According to ML-r2SCAN, a-Si$_{0.91}$B$_{0.09}$O$_{1.08}$N$_{0.58}$ (remark: a learned potential made the glass) has a static dielectric constant of 5.13.
According to ML-r2SCAN, a-ZnO–In$_{2}$O$_{3}$–GeO$_{2}$ (79.3 mol% ZnO, 11.7 mol% In$_{2}$O$_{3}$, 8.9 mol% GeO$_{2}$) (remark: a learned potential made the glass) has a static dielectric constant of 13.1.
At the ML-r2SCAN level, amorphous Si68Ni18Al14 oxide (remark: a learned potential made the glass) shows a static dielectric constant of 4.92.
According to ML-r2SCAN, a-Y$_{33}$As$_{35}$Te$_{32}$ (at.%) (remark: a learned potential made the glass) has a static dielectric constant of 21.5.